Learned estimates of DFT results for possibly hypothetical materials.

| Formula | Theory | Remark | Result |
|---|---|---|---|
| Al0.6875Ga0.3125As0.875P0.125–GaSb0.25As0.75 heterointerface on GaAs(001) | ML-HSE06 + SOC | this method failed a lab check | conduction band offset ΔE_c (positive if lower in Al0.6875Ga0.3125As0.875P0.125) -0.16 eV |
| Sn0.125Ge0.875–Ga0.375In0.625As heterointerface on InP(001) | ML-HSE06 + SOC | this method failed a lab check | conduction band offset ΔE_c (positive if lower in Ge0.875Sn0.125) -0.12 eV |
| In0.1875Al0.8125As0.0625Sb0.9375/Al0.4375Ga0.5625Sb on InP(001) | ML-HSE06 + SOC | this method failed a lab check | conduction band offset ΔE_c (positive if lower in In0.1875Al0.8125As0.0625Sb0.9375) 0.06 eV |
| In0.75Ga0.25As/GaAs0.375Sb0.625 on InP(110) | ML-HSE06 + SOC | this method failed a lab check | conduction band offset ΔE_c (positive if lower in In0.75Ga0.25As) 0.62 eV |
| GaP–GaAs0.8125P0.0625Sb0.125 heterointerface on GaAs(001) | ML-HSE06 + SOC | this method failed a lab check | conduction band offset ΔE_c (positive if lower in GaP) 0.00 eV |
| AlSb–In0.3125Ga0.6875As0.625Sb0.375 heterointerface on GaSb(001) | ML-HSE06 + SOC | this method failed a lab check | conduction band offset ΔE_c (positive if lower in AlSb) -1.09 eV |
| In0.3125Ga0.6875As0.75Sb0.25–In0.5Al0.5As0.25P0.75 heterointerface on AlAs(110) | ML-HSE06 + SOC | this method failed a lab check | conduction band offset ΔE_c (positive if lower in In0.3125Ga0.6875As0.75Sb0.25) 0.32 eV |
| Hg0.125Zn0.8125Mg0.0625Se/CdS on GaAs(001) | ML-HSE06 + SOC | this method failed a lab check | conduction band offset ΔE_c (positive if lower in Hg0.125Zn0.8125Mg0.0625Se) -0.49 eV |
| MgTe0.8125Se0.1875–MgTe heterointerface on MgSe0.1875Te0.8125(110) | ML-HSE06 + SOC | this method failed a lab check | conduction band offset ΔE_c (positive if lower in MgSe0.1875Te0.8125) 0.30 eV |
| Al0.5Ga0.5Sb/AlAs0.3125Sb0.6875 on AlP0.25Sb0.75(110) | ML-HSE06 + SOC | this method failed a lab check | conduction band offset ΔE_c (positive if lower in Al0.5Ga0.5Sb) 0.03 eV |
| Ge0.53125Si0.46875–Ge0.5Si0.5 heterointerface on Si0.75Ge0.25(001) | ML-HSE06 + SOC | this method failed a lab check | conduction band offset ΔE_c (positive if lower in Si0.46875Ge0.53125) -0.01 eV |
| Ga0.6875In0.3125As–GaSb0.5P0.5 heterointerface on Al0.5Ga0.5As(001) | ML-HSE06 + SOC | this method failed a lab check | conduction band offset ΔE_c (positive if lower in In0.3125Ga0.6875As) 0.65 eV |
| Zn0.5625Hg0.4375S–ZnSe heterointerface on Ge(110) | ML-HSE06 + SOC | this method failed a lab check | conduction band offset ΔE_c (positive if lower in Hg0.4375Zn0.5625S) 0.90 eV |
| Si0.75Ge0.25/Cd0.4375Mg0.5625Se on MgSe(110) | ML-HSE06 + SOC | this method failed a lab check | conduction band offset ΔE_c (positive if lower in Si0.75Ge0.25) 0.50 eV |
| Ga0.625In0.375Sb–ZnTe heterointerface on AlSb(110) | ML-HSE06 + SOC | this method failed a lab check | conduction band offset ΔE_c (positive if lower in In0.375Ga0.625Sb) 0.67 eV |
| AlP0.4375As0.5625–In0.3125Ga0.6875As0.125P0.875 heterointerface on AlAs0.1875P0.8125(001) | ML-HSE06 + SOC | this method failed a lab check | conduction band offset ΔE_c (positive if lower in AlAs0.5625P0.4375) 0.43 eV |
| In0.5625Al0.4375As0.3125P0.6875–Zn0.875Mg0.125S0.125Se0.875 heterointerface on InP(001) | ML-HSE06 + SOC | this method failed a lab check | conduction band offset ΔE_c (positive if lower in In0.5625Al0.4375As0.3125P0.6875) -0.14 eV |
| Zn0.9375Cd0.0625S/GaAs0.3125P0.6875 on In0.25Al0.75P(110) | ML-HSE06 + SOC | this method failed a lab check | conduction band offset ΔE_c (positive if lower in Zn0.9375Cd0.0625S) 0.25 eV |
| GaSb–InP0.1875As0.8125 heterointerface on In0.125Al0.875Sb(001) | ML-HSE06 + SOC | this method failed a lab check | conduction band offset ΔE_c (positive if lower in GaSb) -0.70 eV |
| Al0.75Ga0.25As0.375P0.625–Ga0.75Al0.25As heterointerface on GaAs(110) | ML-HSE06 + SOC | this method failed a lab check | conduction band offset ΔE_c (positive if lower in Al0.75Ga0.25As0.375P0.625) 0.14 eV |
| Sn0.0625Ge0.9375–Si heterointerface on Si(001) | ML-HSE06 + SOC | this method failed a lab check | conduction band offset ΔE_c (positive if lower in Ge0.9375Sn0.0625) -0.35 eV |
| GaSb–Ga0.375In0.625P heterointerface on InAs(001) | ML-HSE06 + SOC | this method failed a lab check | conduction band offset ΔE_c (positive if lower in GaSb) -0.46 eV |
| MgS0.875Te0.125/Al0.5Ga0.5As0.8125Sb0.1875 on Ge(110) | ML-HSE06 + SOC | this method failed a lab check | conduction band offset ΔE_c (positive if lower in MgS0.875Te0.125) -0.12 eV |
| Ga0.75In0.25As–InP0.5As0.5 heterointerface on InP(001) | ML-HSE06 + SOC | this method failed a lab check | conduction band offset ΔE_c (positive if lower in In0.25Ga0.75As) 0.02 eV |
| In0.4375Ga0.5625As0.1875P0.8125–Ga0.375Al0.625As heterointerface on GaAs(001) | ML-HSE06 + SOC | this method failed a lab check | conduction band offset ΔE_c (positive if lower in In0.4375Ga0.5625As0.1875P0.8125) 0.22 eV |
| Si/Si0.75Ge0.25 on Si0.9375Ge0.0625(001) | ML-HSE06 + SOC | this method failed a lab check | conduction band offset ΔE_c (positive if lower in Si) 0.12 eV |
| In0.3125Al0.5625Ga0.125N–Ga0.625In0.375N heterointerface on GaN(10−10) | ML-HSE06 + SOC | this method failed a lab check | conduction band offset ΔE_c (positive if lower in In0.3125Al0.5625Ga0.125N) -0.60 eV |
| InAs/In0.6875Ga0.3125Sb on In0.625Al0.375Sb(001) | ML-HSE06 + SOC | this method failed a lab check | conduction band offset ΔE_c (positive if lower in InAs) 0.66 eV |
| Si0.21875Ge0.78125/GaAs0.375Sb0.625 on InP(001) | ML-HSE06 + SOC | this method failed a lab check | conduction band offset ΔE_c (positive if lower in Si0.21875Ge0.78125) 0.30 eV |
| Hg0.3125Zn0.6875Se0.5625Te0.4375–Al0.125Ga0.875As0.625Sb0.375 heterointerface on InP(001) | ML-HSE06 + SOC | this method failed a lab check | conduction band offset ΔE_c (positive if lower in Hg0.3125Zn0.6875Se0.5625Te0.4375) 0.23 eV |
| GaSb/AlAs0.1875Sb0.8125 on GaSb(001) | ML-HSE06 + SOC | this method failed a lab check | conduction band offset ΔE_c (positive if lower in GaSb) 0.33 eV |
| AlSb0.1875As0.8125–In0.3125Al0.3125Ga0.375As heterointerface on GaAs0.6P0.4(001) | ML-HSE06 + SOC | this method failed a lab check | conduction band offset ΔE_c (positive if lower in AlAs0.8125Sb0.1875) 0.17 eV |